Estimates for ideal, clean interfaces

Compound	Method	Remark	Work of separation per unit area [J/m^2]
TaO₂(101) [P4₂/mnm] on top of IrO₂(100) [P4₂/mnm]	ML-r2SCAN+rVV10	-	3.45
PdGe(011) [Pnma] on top of Fe(110) [Im3̄m]	ML-r2SCAN+rVV10	-	2.89
Cr₃C(010) [Pnma] on top of NiGe(011) [Pnma]	ML-r2SCAN+rVV10	-	3.97
NbTe₂(201̄) [C2/m] on top of In(101) [I4/mmm]	ML-r2SCAN+rVV10	-	0.62
PrMg(110) [Pm3̄m] on top of ThRh₃(110) [Pm3̄m]	ML-r2SCAN+rVV10	-	3.97
BaHBr(001) [P4/nmm] on top of SrMg₂N₂(0001) [P3̄m1]	ML-r2SCAN+rVV10	-	0.29
ThRh₃(111) [Pm3̄m] on top of BaTiO₃(112̄0) [R3m]	ML-r2SCAN+rVV10	this method failed a lab check: work of separation	1.46
Th(100) [Fm3̄m] on top of Ti₂AlN(0001) [P6₃/mmc]	ML-r2SCAN+rVV10	-	3.04
P4/nmm Ta2Se(001) on I41md TaP(001)	ML-r2SCAN+rVV10	-	2.64
AuSn₄(010) [Ccce] on top of KCl(110) [Fm3̄m]	ML-r2SCAN+rVV10	this method failed a lab check: work of separation	0.28
TiRe(110) [Pm3̄m] on top of Pm(0001) [P6₃/mmc]	ML-r2SCAN+rVV10	-	3.22
Fddd SrN6(001) on Fm-3m MgO(100)	ML-r2SCAN+rVV10	-	0.51
LiGa(110) [Fd3̄m] on top of HoMg(110) [Pm3̄m]	ML-r2SCAN+rVV10	-	1.77
Cs(110) [Im3̄m] on top of CdS(101̄0) [P6₃mc]	ML-r2SCAN+rVV10	this method failed a lab check: work of separation	0.63
PdGe(011) [Pnma] on top of AlInAs₂(100) [P4̄m2] [zincblende (110)]	ML-r2SCAN+rVV10	this method failed a lab check: work of separation	1.36
ScAs(100) [Fm3̄m] on top of Co(101̄0) [P6₃/mmc]	ML-r2SCAN+rVV10	-	2.56